Wherever a method is named below, the value is a machine-learned estimate of what it would give, not a calculation or measurement. Some random noise has been added.

Turning to a vacant site bordered by four Al in substitutional positions in diamond-cubic Ge (Fd-3m) after capturing an extra silver atom between lattice sites, the ML-predicted HSE06 hybrid DFT incremental binding energy (separate cluster and interstitial minus the combined complex, all neutral) amounts to 2.86 eV.
The ML-predicted HSE06 hybrid DFT number for the binding energy for neutral defects (> 0 is attractive) of a substitutional La impurity next to the Ag interstitial in diamond-cubic Ge is 2.11 eV.
For a Sr substitutional on Si adjacent to a Sc substitutional on Ge (Sr_Si–Sc_Ge) in zinc blende SiGe (an ordered alloy), the binding energy (positive if they attract) (between neutral defects) expected from ML-predicted HSE06 hybrid DFT is 2.5 eV.
Property: complex binding energy for neutral pair from neutral constituents (> 0 is attractive); system: an O–B defect pair (O_i–B_Ge) in zinc blende SiGe (F-43m, atomically ordered alloy); ML-predicted HSE06 hybrid DFT value: 0.9 eV.
For Br on Ge's site next to P on Ge's site in diamond-cubic Ge (Fd-3m), the E$_{bind}$ (neutral defects, isolated defects minus complex) at the ML-predicted HSE06 hybrid DFT level of theory is about 1.41 eV.
For the association energy for neutral pair from neutral constituents (positive if bound) for a Cl_Ge-Nb_i pair in diamond-cubic Ge (Fd-3m), the ML-predicted HSE06 hybrid DFT value is 2.3 eV.
The entry for In on Si's site next to interstitial Zn in diamond cubic Si (Fd-3m) records the ML-predicted HSE06 hybrid DFT binding energy of the complex (neutral pair from neutral constituents, positive = bound) as 1.1 eV.
Result for the (B_Ge–Fe_Ge) defect complex in zinc blende Si₀.₅Ge₀.₅ (an ordered alloy), ML-predicted HSE06 hybrid DFT level, binding energy (positive if they attract) (between neutral defects): about 0.1 eV.
Here the binding energy of the complex (neutral defects, positive if bound) for C_Ge-Co_i in zinc-blende Si0.5Ge0.5 (F-43m, no. 216, modeled as an ordered alloy) is given by ML-predicted HSE06 hybrid DFT as 0.3 eV.
Q: What is the ML-predicted HSE06 hybrid DFT binding energy (positive if they attract) (between neutral defects) for Fe on Si's site next to interstitial H in diamond cubic Si (Fd-3m)? A: about 2.24 eV.
In ML-predicted HSE06 hybrid DFT, the E$_b$ for neutral defects (positive = bound) associated with a palladium substitutional neighboring a vanadium substitutional in diamond-cubic germanium is 1.4 eV.
What does ML-predicted HSE06 hybrid DFT give for the sequential binding energy (energy with which the preformed neutral cluster holds one further neutral interstitial) of a vacancy with four Si on neighbouring lattice sites in germanium with one chromium atom in an interstitial position attached? 3.6 eV.
Next is a tungsten interstitial adjacent to a platinum interstitial (Wᵢ–Ptᵢ) in α-germanium, where ML-predicted HSE06 hybrid DFT puts the binding energy (isolated defects minus complex) for neutral pair from neutral constituents at 1.2 eV.
The ML-predicted HSE06 hybrid DFT E_bind (positive = bound) for neutral defects for a pair made of a Pd substitutional on Ge and a Li substitutional on Ge in zinc-blende SiGe (F-43m, no. 216, long-range-ordered alloy) is about 0.94 eV.
The incremental interstitial binding energy that ML-predicted HSE06 hybrid DFT assigns to diamond cubic Si (Fd-3m) containing one vanadium atom in an interstitial position attached to a vacancy whose nearest neighbours include two B (remark: all defects neutral) is 3.71 eV.
The short answer is that the ML-predicted HSE06 hybrid DFT E_b (positive means attraction) for neutral defects for Ag on Ge's site next to Zr on Si's site in zinc-blende SiGe (F-43m, an ordered alloy) is about 1.18 eV.
In the ML-predicted HSE06 hybrid DFT description of F on Ge's site next to Se on Ge's site in diamond-cubic Ge (Fd-3m), the binding energy of the complex (positive means attraction) for neutral pair from neutral constituents is 2.10 eV.
